Surrogate-model predictions

[surrogate r²SCAN+rVV10] BaMgF₄(010)/KZnF₃(100) stack: W_sep = 0.88 J m-2
[surrogate r²SCAN+rVV10] Ti₂AlC(0001)/ZrB₁₂(110) stack: W_sep = 5.56 J m-2
[surrogate r²SCAN+rVV10] BaPd(010)/YNiSb(100) stack (remark: this method failed a lab check: work of separation): W_sep = 1.37 J m-2
[surrogate r²SCAN+rVV10] Ir(100)/CaUO₄(011̄2) stack (remark: this method failed a lab check: work of separation): W_sep = 1.61 J m-2
[surrogate r²SCAN+rVV10] TiSi₂(001) [Fddd]/Pb(100) stack: W_sep = 1.45 J m-2
[surrogate r²SCAN+rVV10] Pmn21 Cu2MgSiSe4(010) on Cmcm AgCuS(001): W_sep = 0.75 J m-2
[surrogate r²SCAN+rVV10] hexagonal BN(0001)/Tl₂PtCl₆(111) stack: W_sep = 0.3 J m-2
[surrogate r²SCAN+rVV10] Ta₃Al₂C(110)/LaPb₃(110) stack: W_sep = 2.3 J m-2
[surrogate r²SCAN+rVV10] HfSi₂(010)/Mg(101̄0) stack: W_sep = 2.19 J m-2
[surrogate r²SCAN+rVV10] Na(110) on MgWO₄(010) (wolframite structure) (remark: this method failed a lab check: a work of adhesion's change between two substrates): W_sep = 0.56 J m-2
[surrogate r²SCAN+rVV10] NiMnSb(111)/PdAs₂(111) stack: W_sep = 2.92 J m-2
[surrogate r²SCAN+rVV10] Fe(110)/LaOS(111) stack (remark: this method failed a lab check: work of separation): W_sep = 1.24 J m-2
[surrogate r²SCAN+rVV10] Rb₂CaH₄(001)/SrTiO₃(100) stack: W_sep = 0.54 J m-2
[surrogate r²SCAN+rVV10] CuAu(101) on Li₃PO₄(010) (lithiophosphate structure) (remark: this method failed a lab check: a work of adhesion's change between two substrates): W_sep = 0.59 J m-2
[surrogate r²SCAN+rVV10] TiAl(101)/tetragonal MoO₂(001) stack: W_sep = 3.23 J m-2
[surrogate r²SCAN+rVV10] ZrGeO₄(103)/SrMg₂Sb₂(101̄1) stack: W_sep = 2.07 J m-2
[surrogate r²SCAN+rVV10] Bi₂O₃(010)/LuPO₄(100) stack: W_sep = 0.49 J m-2
[surrogate r²SCAN+rVV10] Co(0001) on NaTaO₃(010) (orthorhombic perovskite structure) (remark: this method failed a lab check: a work of adhesion's change between two substrates): W_sep = 0.55 J m-2
[surrogate r²SCAN+rVV10] AuSn(101̄0)/β-Co(111) stack: W_sep = 2.35 J m-2
[surrogate r²SCAN+rVV10] SrAg₅(0001)/ZrC(100) stack: W_sep = 1.51 J m-2
[surrogate r²SCAN+rVV10] Fd-3m ZrMo2(100) on P4/nmm BaHI(001) (remark: this method failed a lab check: work of separation): W_sep = 0.81 J m-2
[surrogate r²SCAN+rVV10] V₃Sn(100)/IrF₃(101̄1) stack (remark: this method failed a lab check: work of separation): W_sep = 4.24 J m-2
[surrogate r²SCAN+rVV10] Sn(100)/Pd₂Si(101̄0) stack: W_sep = 2.03 J m-2
[surrogate r²SCAN+rVV10] Cu₃Al(021)/Ta₂AlC(0001) stack: W_sep = 4.41 J m-2